1. junction between β-Al<sub>1.5</sub>In<sub>0.25</sub>Ga<sub>0.25</sub>O<sub>3</sub> and β-(Al<sub>0.625</sub>Ga<sub>0.375</sub>)<sub>2</sub>O<sub>3</sub>, pseudomorphic on β-Ga<sub>2</sub>O<sub>3</sub>(−201): an ML model of a dielectric-dependent hybrid + SOC (remark: this method failed a lab check) barrier height for holes going from the first layer to the second layer 0.10 eV
2. Bi1 P1 Sn4 Te4 (I4, No. 79), V<sub>P</sub> center: ML-DD-RSH-CAM (remark: further charges may be stable) acceptor ionization energy (−1/0) 0.00 eV
3. amorphous silicon yttrium oxynitride (Y/(Si+Y) = 0.47, N/(N+O) = 0.32): ML-r²SCAN+rVV10 (remark: a learned potential made the glass) ΔE<sub>form</sub> -2.77 eV atom⁻¹
4. a-Y<sub>0.58</sub>Ge<sub>0.42</sub>O<sub>1.71</sub>: ML-r²SCAN with HSE06's shift (remark: a learned potential made the glass; this method failed a lab check) predicted Tauc optical gap 5.01 eV
5. R-3c AlF3(10-11) on Fm-3m LaN(100): ML-r²SCAN+rVV10 with HSE06 band edges barrier height for holes going from the film to the substrate -7.25 eV
6. C12H8CoN4 (C2/c): ML-r²SCAN+rVV10 m<sub>h</sub> 9.4 m_e
7. Mo1 Nb6 Rh1 (001) surface (I4/mmm, No. 139): ML-RPBE RPBE adsorption energy of CO -2.28 eV
8. Ag1 Cr1 Pa1 (Pbcm, No. 57): ML-DFT-r2SCAN shear modulus G 40.9 GPa